Calculated results with some random noise added

o-hafnia (space group Pca2_1), Ta–Si defect pair (Ta_{Hf}–Si_{Hf}); approximate DFT-HSE06; binding energy (Si_{Hf}^0 + Ta_{Hf}^+ ⇌ (Si_{Hf}-Ta_{Hf})^+, positive = bound): 0.44 eV
β-Ga2O3 (space group C2/m), Si on Ga's site next to Zn on Ga's site; approximate DFT-HSE06; binding energy (neutral defects, positive = bound): 3.3 eV
4H-silicon carbide (space group P6_3mc), vacancy–vacancy defect pair (V_{Si}–V_{C}); approximate DFT-HSE06 (remark: v_Si can rearrange into a lower defect); binding energy (V_{C}^+ + V_{Si}^- ⇌ (V_{C}-V_{Si})^0, positive = bound): 3.57 eV
gallium(III) arsenide, H–In defect pair (H_{i}–In_{Ga}); approximate DFT-HSE06; binding energy (In_{Ga}^0 + H_{i}^- ⇌ (In_{Ga}-H_{i})^-, positive = bound): 0.19 eV